Output of a DFT surrogate for real and hypothetical materials.

At the ML-RPBE level, the LiHgPb2(001) surface in P4mm shows an E_ad of O using RPBE of 0.69 eV.

At the ML-r2SCAN+rVV10 level, amorphous Hf0.8Sc0.2O0.76N0.76 (remark: a learned potential made the glass) shows a modulus of elasticity in tension of 161 GPa.